Estimates from a network trained on simulations for known or invented materials (not first-principles results):

an ML model of the study of a defect (r²SCAN, against HSE06's band edges) predicts that Pd on Si's site in SiS2 (space group I-42d) (remark: further charges may be stable) has a defect formation energy for a midgap Fermi level, minimized over the allowed atomic chemical potentials of 2.0 eV. ML-r²SCAN+rVV10 with HSE06 band edges gives Si vacancy in Ca3Y2Si5As10 (space group I-42d) (in the growth that favours it most) (remark: further charges may be stable) an energy of defect formation with the Fermi level at the gap centre of 1.2 eV. ML-r²SCAN with HSE06 band edges predicts that a missing yttrium atom in Ga3YO6 (space group #148) (at the chemical potential limit most favorable to the defect) (remark: further charges may be stable) has an energy of defect formation with the Fermi level at the gap centre of 2.6 eV. ML-r²SCAN with HSE06 band edges gives sulfur substituting for silicon in Ti2Pt2SnSi (space group #6) (at the chemical potential limit most favorable to the defect) (remark: further charges may be stable) an energy of defect formation with the Fermi level at the gap centre of 2.4 eV. ML-r²SCAN with HSE06 band edges predicts that antisite chromium on the nickel sublattice in Ni3Cr10O18 (space group #147) (at the chemical potential limit most favorable to the defect) (remark: further charges may be stable) has an energy of defect formation with the Fermi level at the gap centre of 0.9 eV. ML-r²SCAN+rVV10 with HSE06 band edges gives a missing sulfur atom in K2GeTe2S (space group #36) (at the chemical potential limit most favorable to the defect) (remark: further charges may be stable) an energy of defect formation with the Fermi level at the gap centre of 0.8 eV. an ML model of the study of a defect (r²SCAN+rVV10, against HSE06's band edges) gives magnesium substituting for silver in Ag2In2Se3S (space group #5) (remark: further charges may be stable) a defect formation energy for a midgap Fermi level, minimized over the allowed atomic chemical potentials of 0.4 eV. ML-r²SCAN+rVV10 with HSE06 band edges gives N on Te's site in InSiTe (space group R-3m) (in the growth that favours it most) (remark: further charges may be stable) an energy of defect formation with the Fermi level at the gap centre of 2.8 eV. ML-r²SCAN with HSE06 band edges gives antisite arsenic on the indium sublattice in ZnIn2SiAs4 (space group #121) (at the chemical potential limit most favorable to the defect) (remark: further charges may be stable) an energy of defect formation with the Fermi level at the gap centre of 1.2 eV. ML-r²SCAN with HSE06 band edges gives a missing sulfur atom in SnGe3S6 (space group #4) (at the chemical potential limit most favorable to the defect) (remark: further charges may be stable) an energy of defect formation with the Fermi level at the gap centre of 0.8 eV. ML-r²SCAN with HSE06 band edges predicts that palladium substituting for gallium in stannite-type CuZn2GaS4 (at the chemical potential limit most favorable to the defect) (remark: further charges may be stable) has an energy of defect formation with the Fermi level at the gap centre of 1.2 eV. ML-r²SCAN+rVV10 with HSE06 band edges predicts that Mg vacancy in Mg2HgZnTe4 (space group I-42m) (in the growth that favours it most) (remark: further charges may be stable) has an energy of defect formation with the Fermi level at the gap centre of 1.2 eV.